Approximate values from a learned model for known or invented materials (not simulated directly).

In4Fe3La2 (space group Fmmm) / ML-r2SCAN / bare plasma frequency ωpl 2.93 eV
ScPO4(110)/LaP(100) heterostructure / ML-r²SCAN+rVV10 with HSE06 band edges / VBO (ScPO4 − LaP) -5.00 eV
HfN–N-terminated diamond(111) interface / ML-r2SCAN / interface energy per unit area 3.62 J/m2
GaMg3Te4 (space group I-42m) / ML-r²SCAN+rVV10 / predicted band gap 0.00 eV